ML estimates for real and hypothetical materials (not calculations).

FeCuGa2 (space group P4/mmm) by ML-DFT (r2SCAN) → highest plasma frequency 4.63 eV
Ba2MnV4As3 (space group P-4m2) by ML-DFT (r2SCAN) → highest plasma frequency 2.20 eV
FeSnAs (space group P2_1/m) by ML-r2SCAN+rVV10 → highest plasma frequency 4.13 eV
Y2PdZn5 (space group Cmcm) by ML-DFT (r2SCAN) → highest plasma frequency 4.68 eV
Zr2ZnAl3 (space group P6_3/mmc) by ML-DFT (r2SCAN) → highest plasma frequency 3.22 eV
V4W5 (space group C2/m) by ML-DFT (r2SCAN) → highest plasma frequency 6.34 eV
BaHg8 (space group I4/mmm) by ML-DFT (r2SCAN) → highest plasma frequency 4.88 eV
MgRu2Ge2 (space group I4/mmm) by ML-DFT (r2SCAN) → highest plasma frequency 3.29 eV
Ca2AgGa16 (space group R3m) by ML-DFT (r2SCAN) → highest plasma frequency 5.11 eV
Sr4Fe3Sn (space group Pmm2) by ML-DFT (r2SCAN) → highest plasma frequency 2.21 eV
Mg3P3CuZn2 (space group P-62m) by ML-DFT (r2SCAN) → highest plasma frequency 1.71 eV
SmYTmZn (space group P4mm) by ML-DFT (r2SCAN) → highest plasma frequency 3.10 eV